In12 Ni4 Sr1 [Im-3] was studied in ML-r2SCAN, where its cohesive energy of the solid equals 3.11 eV/atom. Ga4 Gd6 O15 [R3] was studied in ML-r2SCAN, where its maximum thickness-shear electromechanical coupling coefficient k² equals 1.2 %. Within ML-r2SCAN, ScPd3 [Pm-3m] is found to have a vibrational contribution to the free energy at 600 K of -171 meV atom⁻¹. Within ML-r2SCAN, Ca4 Mo1 O12 Ti3 [I4mm] is found to have a maximum polar-mode LO frequency ωLO of 833 1/cm. Ag4 Cu1 Rh3 Y2 [P-4m2] was studied in ML-r2SCAN, where its unscreened Drude plasma energy equals 3.72 eV. B1 cesium iodide was studied in ML-r²SCAN+rVV10 shifted to the HSE06 gap, where its RI (long-wavelength limit) equals 1.69. Co1 Ga1 Mg1 O4 [P4122] was studied in ML-r²SCAN+U shifted to the HSE06 gap, where its direct absorption edge (α = 10 μm⁻¹) equals 4.69 eV. Within ML-r²SCAN+rVV10, As1 Br1 H8 O3 Te2 [P21] is found to have a spacing of the two lowest CBs of 0.06 eV. Bi6 Fe1 In6 S20 V1 [Cm] was studied in ML-r²SCAN+rVV10, where its elastic stiffness constant C11 equals 72 GPa. Within ML-r²SCAN+rVV10, Cs1 K1 Mo1 O4 [P-1] is found to have a mh* (∥ c) of 11.1 m0. NaLiC2O4 [P-1] was studied in ML-GW (G₀W₀@r²SCAN), where its estimated smallest direct gap including spin–orbit coupling (SOC) equals 7.34 eV. Within ML-r²SCAN+U, Fe1 O6 Rh2 Ti1 [P1] is found to have a Pugh's ratio B/G of 2.99.